Within ML-HSE06 with spin–orbit coupling, Al0.75Ga0.25As/ZnS0.25Se0.75 on AlAs0.5P0.5(001) (remark: this method failed a lab check) is found to have a conduction band step from Al0.75Ga0.25As to ZnS0.25Se0.75 of -0.10 eV.
the AlxGa1−xAs (x = 0.1875)/Al0.3125Ga0.6875As0.8125P0.1875 heterojunction, coherently strained to (001)-oriented GaAs was studied in ML-HSE06 with spin–orbit coupling (remark: this method failed a lab check), where its conduction band step from Al0.1875Ga0.8125As to Al0.3125Ga0.6875As0.8125P0.1875 equals 0.18 eV.
Within ML-HSE06 with spin–orbit coupling, the InxGa1−xAs (x = 0.125)/HgxZn1−xSe (x = 0.0625) heterojunction, coherently strained to (001)-oriented InP (remark: this method failed a lab check) is found to have a conduction band step from In0.125Ga0.875As to Hg0.0625Zn0.9375Se of 0.35 eV.
Within ML-HSE06 with spin–orbit coupling, the GaSb/In0.4375Al0.5625As0.25Sb0.75 heterojunction, coherently strained to (001)-oriented InAs0.8125P0.1875 (remark: this method failed a lab check) is found to have a conduction band step from GaSb to In0.4375Al0.5625As0.25Sb0.75 of 0.16 eV.
Al0.1875Ga0.8125As0.875P0.125/AlAs0.5625P0.4375 on Al0.375Ga0.625As(001) was studied in ML-HSE06 with spin–orbit coupling (remark: this method failed a lab check), where its conduction band step from Al0.1875Ga0.8125As0.875P0.125 to AlAs0.5625P0.4375 equals -0.30 eV.
In0.625Al0.375As/ZnS0.3125Te0.6875 on InP0.9375Sb0.0625(110) was studied in ML-HSE06 with spin–orbit coupling (remark: this method failed a lab check), where its conduction band step from In0.625Al0.375As to ZnS0.3125Te0.6875 equals 0.45 eV.
the InAs1−xSbx (x = 0.125)/InxAl1−xAs (x = 0.625) heterojunction, coherently strained to (001)-oriented InP was studied in ML-HSE06 with spin–orbit coupling (remark: this method failed a lab check), where its conduction band step from InAs0.875Sb0.125 to In0.625Al0.375As equals 0.51 eV.
Within ML-HSE06 with spin–orbit coupling, ZnS0.9375Te0.0625/Zn0.875Cd0.125S0.625Te0.375 on GaAs(001) (remark: this method failed a lab check) is found to have a conduction band step from ZnS0.9375Te0.0625 to Zn0.875Cd0.125S0.625Te0.375 of -0.05 eV.
Within ML-HSE06 with spin–orbit coupling, the InAs/ZnS1−xTex (x = 0.5) heterojunction, coherently strained to (110)-oriented Sn (remark: this method failed a lab check) is found to have a conduction band step from InAs to ZnS0.5Te0.5 of 0.83 eV.
the AlxGa1−xAs (x = 0.5)/InxAl1−xAs (x = 0.3125) heterojunction, coherently strained to (001)-oriented In0.5Al0.5P was studied in ML-HSE06 with spin–orbit coupling (remark: this method failed a lab check), where its conduction band step from Al0.5Ga0.5As to In0.3125Al0.6875As equals -0.13 eV.
Within ML-HSE06 with spin–orbit coupling, In0.5Ga0.5As0.0625Sb0.9375/Al0.3125Ga0.6875As0.0625Sb0.9375 on GaSb(110) (remark: this method failed a lab check) is found to have a conduction band step from In0.5Ga0.5As0.0625Sb0.9375 to Al0.3125Ga0.6875As0.0625Sb0.9375 of 0.30 eV.
the GaAs1−xSbx (x = 0.875)/AlxGa1−xSb (x = 0.875) heterojunction, coherently strained to (001)-oriented InP was studied in ML-HSE06 with spin–orbit coupling (remark: this method failed a lab check), where its conduction band step from GaAs0.125Sb0.875 to Al0.875Ga0.125Sb equals 0.04 eV.
the Si1−xGex (x = 0.46875)/Si0.875Ge0.09375Sn0.03125 heterojunction, coherently strained to (110)-oriented Si0.5Ge0.5 was studied in ML-HSE06 with spin–orbit coupling (remark: this method failed a lab check), where its conduction band step from Si0.53125Ge0.46875 to Si0.875Ge0.09375Sn0.03125 equals -0.20 eV.
Within ML-HSE06 with spin–orbit coupling, the Zn0.375Cd0.625S0.0625Se0.9375/In0.9375Al0.0625As0.125P0.875 heterojunction, coherently strained to (110)-oriented ZnS0.25Te0.75 (remark: this method failed a lab check) is found to have a conduction band step from Zn0.375Cd0.625S0.0625Se0.9375 to In0.9375Al0.0625As0.125P0.875 of 0.13 eV.
Within ML-HSE06 with spin–orbit coupling, CdSe0.1875Te0.8125/Hg0.625Mg0.375Te on CdTe(001) (remark: this method failed a lab check) is found to have a conduction band step from CdSe0.1875Te0.8125 to Hg0.625Mg0.375Te of -0.24 eV.
Within ML-HSE06 with spin–orbit coupling, AlAs/In0.5Ga0.5As on GaAs(001) (remark: this method failed a lab check) is found to have a conduction band step from AlAs to In0.5Ga0.5As of -0.46 eV.